UCoS3 (space group Pnma, no. 62) by ML-vdW-DF3-opt2 => enthalpy of formation -1.10 eV atom⁻¹
SnSr3Ge3Se (space group P6_322, no. 182) by ML-DFT (r2SCAN) => enthalpy of formation -0.95 eV atom⁻¹
radium oxide (space group P4/nmm, no. 129) by ML-DFT (r2SCAN) => enthalpy of formation -2.49 eV atom⁻¹
CrNi2Ga2 (space group P4/nmm) by ML-DFT (r2SCAN) => enthalpy of formation -0.23 eV atom⁻¹